ML estimates (not first-principles results)

Crystal; Symmetry; System; Functional; Remark; Result
Au6Ba2Ga4Se17Si3; C2/m; (1 0 -1) facet; ML-DFT (r2SCAN); -; surface energy σ 0.24 J m⁻²
Ru(0001) on MgF2(101) (rutile structure); -; -; ML-r2SCAN+rVV10; this method failed a lab check; interfacial work of separation 0.68 J m⁻²
Ag(001) on GeO2(0001) (quartz structure); -; -; ML-r2SCAN+rVV10 with HSE06 band edges; -; n-type SBH 0.22 eV
AgBr2Cl2Y; Cmmm; Pd dopant on an Y site; an ML model of the study of a defect (r2SCAN, against HSE06's band edges, with one trapped carrier's self-interaction removed); further charges may be stable; ΔEf of the defect at midgap under optimal growth conditions for its formation 0.93 eV
α-Ta; -; dilute limit of Si doping; ML-DFT (r2SCAN); -; solution energy referenced to the solute's elemental chemical potential -0.68 eV
Fe(110)/SrSnO3(001); -; -; ML-r2SCAN+rVV10 with HSE06 band edges; -; n-type SBH -0.03 eV
Cr4GaSe8Zn; F-43m; pair of Ga_Cr and Cr_Ga antisite defects, charge: 0; ML-DFT (r2SCAN); -; energy cost of swapping two nearby atoms 1.16 eV
Co2InSc8; Imm2; -; ML-DFT (r2SCAN); -; rigidity modulus 35.7 GPa
Ni; Fm-3m; dilute Sn solute; ML-DFT (r2SCAN); -; solution energy referenced to the solute's elemental chemical potential 0.05 eV
Ir3RhSr2; R-3m; -; ML-DFT (r2SCAN); -; K0 151 GPa
Cu2Ni; Fm-3m; (1 0 0) facet; ML-DFT (r2SCAN); -; work function 4.65 eV
KO2Sc; R-3m; -; ML-r2SCANh; without LO-TO splitting; highest-frequency Γ mode without LO–TO splitting 553 cm⁻¹